Neural-network predictions for possibly hypothetical materials (not simulated directly).

crystal & symmetry & system & theory & remark & result \\
\hline
YNb2Ir2 & #139 & - & ML-r2SCAN & - & plasma energy ħω_p 4.26 eV \\
Mg9Ge3Sb2Pd3 & #83 & - & ML-r2SCAN & - & predicted Eg 0.00 eV \\
amorphous MgSrO2/GaAs & - & - & ML-r2SCAN with hybrid band edges & a learned potential made the glass; this method failed a lab check & electron barrier height 1.48 eV \\
C14H19CrNO2S2 & #2 & - & ML-r2SCAN and r2SCAN+rVV10 & - & εs 3.97 \\
Ca2MgNbO6 & Fm-3m & (210) surface & ML-r2SCAN & - & work function φ 5.84 eV \\
I-42d AgGaTe2(110) on Pbcn CaB2O4(101) & - & - & ML-r2SCAN+rVV10 with HSE06 band edges & - & valence band offset (AgGaTe2 relative to CaB2O4) 3.65 eV \\
amorphous KTeSe (atomic ratio K:Te:Se = 21:4:75) & - & - & ML-r2SCAN & a learned potential made the glass & static relative permittivity 11.3 \\
Ti6GaIr9Pd18Rh2 & P4/mmm & - & ML-r2SCAN & - & plasma energy ħω_p 3.61 eV \\
GeBa2Se4(11-26) surface & #166 & - & ML-r2SCAN+rVV10 & - & ionization energy 4.59 eV \\
amorphous Si–In–O (25.2 at.% Si, 9.8 at.% In and 65 at.% O) & - & - & ML-r2SCAN+rVV10 & a learned potential made the glass & density ρ 3.38 g/cc \\
Mo & - & Zn as a dilute alloying solute & ML-r2SCAN & - & ΔH_sol (elemental solute reference) 0.47 eV \\
Ag3Cr on amorphous HfO2 & - & - & ML-r2SCAN & a learned potential made the glass; this method failed a lab check & eWF 3.97 eV \\
β-Al1.5Ga0.5O3–β-AlIn0.5Ga0.5O3 heterointerface, coherently strained to (001)-oriented β-Al1.25Ga0.75O3 & - & - & an ML model of a dielectric-dependent hybrid + SOC & this method failed a lab check & conduction band offset (β-AlIn0.5Ga0.5O3 relative to β-Al1.5Ga0.5O3) -1.39 eV \\
amorphous Ga31As20Te43S6 & - & - & ML-r2SCAN+rVV10 & a learned potential made the glass & density ρ 5.14 g/cc \\
amorphous Ta–Ti–La–O (13.4 at.% Ta, 9.8 at.% Ti, 9.5 at.% La and 67.3 at.% O) & - & - & ML-r2SCAN+rVV10 & a learned potential made the glass & density ρ 6.47 g/cc \\
Mg5CdO6 & C2/m & (10-1) surface, from the bulk band edges & ML-HSE06 & - & ionization energy 5.53 eV \\